Read every value below as a machine-learned estimate of what the stated method would give, not as a calculation or measurement. Some random noise has been added.

What does ML-estimated r2SCAN meta-GGA give for the energy of segregation (dopant at the optimal interface site minus dopant in the semiconductor) of one Ge atom in place of a host Si atom located at the Si(111)/Pt₂Ge boundary (remark: an idealized interface)? 0.2 eV.
For an interface between Yb and Ge(110) containing an interstitial S atom (remark: an idealized interface), the ML-estimated r2SCAN meta-GGA segregation energy (negative when the best interface site is more stable than a site inside the semiconductor) is about -4.2 eV.
The entry for Al occupying one Si site at the Si(111) face beneath a layer of RhSn (remark: an idealized interface) records the ML-estimated r2SCAN meta-GGA segregation energy (best interface site versus semiconductor bulk, negative values favour pile-up) as -1.5 eV.
Within the ML-estimated r2SCAN meta-GGA approximation, the interfacial segregation energy (energy at the preferred interface site, taking the semiconductor interior as zero) for an interstitial Hf atom at the buried interface of HfSn-covered Si(100) (remark: an idealized interface) takes the value -3.6 eV.
For a system consisting of the Hf₃Rh₅/Ge(100) heterointerface hosting a single Ag interstitial (remark: an idealized interface), the ML-estimated r2SCAN meta-GGA bulk-to-interface transfer energy (dopant energy at the best interface site minus that in the semiconductor) is about -2.6 eV.
Modelling N on the Si sublattice at the interface of Si(111) with an overlayer of YSb (rock salt) (remark: an idealized interface) with ML-estimated r2SCAN meta-GGA, one finds that the bulk-to-interface segregation energy is about -2.9 eV.
What does ML-estimated r2SCAN meta-GGA give for the dopant segregation energy (best interface site relative to the semiconductor interior, negative if the interface is preferred) of substitutional Mg on the Ge site at the boundary between Ge(100) and a film of RuO₂ (remark: an idealized interface)? about -3.88 eV.
In the ML-estimated r2SCAN meta-GGA description of an extra Pd atom between lattice sites at the interface that Si(100) forms with amorphous Ho₂Si₂O₇ (remark: an idealized interface; a learned potential made the glass), the dopant segregation energy is -0.48 eV.
